Predictions of a model fitted to DFT for possibly hypothetical materials

With ML-r2SCAN, we obtain for Ir1 O4 Ti1 (space group Cmmm) an elastic constant C44 of 100.1 GPa.

Calculations on RaVF7 (space group P21/m) with ML-r2SCAN yield an elastic constant C44 of 18.6 GPa.

Calculations on Al1 Ge2 K2 La1 Te5 Y1 (space group P2/m) with ML-r2SCAN+rVV10 yield an elastic constant C44 of 14.3 GPa.

With ML-r2SCAN+rVV10, we obtain for Ba3 Mn1 S2 Y6 (space group C2/m) an elastic constant C44 of 23.1 GPa.

With ML-r2SCAN, we obtain for Ag1 Mn1 Rh1 Ru1 (space group F-43m) an elastic constant C44 of 101.3 GPa.

Calculations on B2 Ru1 Sn1 Sr1 (space group I-4m2) with ML-r2SCAN yield an elastic constant C44 of 29.2 GPa.

Calculations on Hf5 Ir1 Rh7 Ta35 (space group Cmmm) with ML-r2SCAN yield an elastic constant C44 of 78.2 GPa.

Calculations on Al4 Mo1 Rh8 Te2 (space group Pnma) with ML-r2SCAN yield an elastic constant C44 of 65.0 GPa.

With ML-r2SCAN, we obtain for Si4CSn3 (space group P2/c) an elastic constant C44 of 30.6 GPa.

With ML-r2SCAN+rVV10, we obtain for Co3 Rb1 S4 Tl1 (space group P-1) an elastic constant C44 of 13.7 GPa.

With ML-r2SCAN, we obtain for Al6 Co3 Nb3 Pt8 Rh4 (space group Amm2) an elastic constant C44 of 94.3 GPa.

With ML-r2SCAN, we obtain for Mn4 Ti1 W5 (space group P4/mmm) an elastic constant C44 of 105.0 GPa.

Calculations on Nb1 Sc6 Te2 (space group P-62m) with ML-r2SCAN yield an elastic constant C44 of 51.6 GPa.

With ML-r2SCAN, we obtain for Ga3 Mo1 Ru4 (space group Im-3m) an elastic constant C44 of 116.7 GPa.

With ML-r2SCAN, we obtain for Hf1 N1 Ru3 (space group Pm-3m) an elastic constant C44 of 137.0 GPa.

With ML-r2SCAN, we obtain for Cu4 In2 Mn1 Ti1 (space group P4/mmm) an elastic constant C44 of 82.4 GPa.